Neural-network predictions for possibly hypothetical materials

ML-r2SCAN gives MoPdPt (space group Pmmn, no. 59) a density of states at the Fermi energy of 0.630 per eV per atom.
ML-r²SCAN+rVV10 predicts that RuI2Br (space group Amm2, no. 38) has a density of states at the Fermi energy of 0.097 per eV per atom.
ML-r2SCAN predicts that ordered Sr3Al6.75In2.25Pd2 (space group Immm, no. 71) has a density of states at the Fermi energy of 0.281 per eV per atom.
ML-r2SCAN predicts that Ra5Sc5In (space group P-6m2) has a density of states at the Fermi energy of 0.80 per eV per atom.
ML-r2SCAN predicts that La2Pd3Zn (space group Fmmm, no. 69) has a density of states at the Fermi energy of 0.662 per eV per atom.
ML-r2SCAN predicts that TiCrCo2P5 (space group R-3m, no. 166) has a density of states at the Fermi energy of 0.327 per eV per atom.
ML-r2SCAN gives Sc2AuIn (space group Fm-3m) a density of states at the Fermi energy of 0.598 per eV per atom.
ML-r2SCAN predicts that MgRhPdGa (space group F-43m, no. 216) has a density of states at the Fermi energy of 0.472 per eV per atom.
ML-r2SCAN predicts that IrB13Si17P (space group P1, no. 1) has a density of states at the Fermi energy of 0.103 per eV per atom.
ML-r2SCAN predicts that La3Zn5 (space group Fddd, no. 70) has a density of states at the Fermi energy of 0.87 per eV per atom.
ML-r2SCAN predicts that Y2SiIr (space group P2_1/m, no. 11) has a density of states at the Fermi energy of 0.612 per eV per atom.
ML-r2SCAN gives YSc3AlSi3Rh (space group C2/m, no. 12) a density of states at the Fermi energy of 0.489 per eV per atom.
ML-r2SCAN gives Pd4FeGa5 (space group Pmmm, no. 47) a density of states at the Fermi energy of 0.342 per eV per atom.
ML-r2SCAN predicts that In4AsBS2 (space group C2/m) has a density of states at the Fermi energy of 0.118 per eV per atom.
ML-r2SCAN gives NbTe4Al3 (space group P2/m, no. 10) a density of states at the Fermi energy of 0.207 per eV per atom.
ML-r2SCAN gives Ni2PtAl3 (space group P-3m1, no. 164) a density of states at the Fermi energy of 0.367 per eV per atom.
ML-r2SCAN predicts that V2MnIn8 (space group C2/m, no. 12) has a density of states at the Fermi energy of 0.417 per eV per atom.
ML-r2SCAN gives LaZn3P3 (space group Pm-3n, no. 223) a density of states at the Fermi energy of 0.093 per eV per atom.
ML-r2SCAN gives Pr5Ag5O13 (space group P2/m, no. 10) a density of states at the Fermi energy of 0.128 per eV per atom.
ML-r2SCAN gives Mg5Al6Au (space group P2_12_12, no. 18) a density of states at the Fermi energy of 0.348 per eV per atom.
ML-r2SCAN predicts that La2Cr2B2C (space group C2/m, no. 12) has a density of states at the Fermi energy of 0.482 per eV per atom.
ML-r2SCAN gives Ni6Pt5Ga (space group Immm, no. 71) a density of states at the Fermi energy of 1.02 per eV per atom.
ML-r²SCAN+rVV10 predicts that Sn3Se4 (space group I-43d, no. 220) has a density of states at the Fermi energy of 0.502 per eV per atom.
ML-r2SCAN gives Ca4Co (space group Ibam) a density of states at the Fermi energy of 0.707 per eV per atom.